Surrogate-model predictions

## cubic Pb (100) deposited on hexagonal Nb2GaC (0001)
ML-predicted r2SCAN+rVV10 results
work of separation: 2.6 J/m²

## Cu3Au(111) on In2O3(01−12) (corundum structure)
ML-predicted r2SCAN+rVV10 results
remark: this method failed a lab check: a work of adhesion's change between two substrates
work of separation: 1.6 J/m²

## tetragonal TiAl3 (101) deposited on cubic ErMg (111)
ML-predicted r2SCAN+rVV10 results
work of separation: 2.8 J/m²

## Fm-3m Co(111) on P42/mnm SnO2(101)
ML-predicted r2SCAN+rVV10 results
remark: this method failed a lab check: work of separation
work of separation: 2.3 J/m²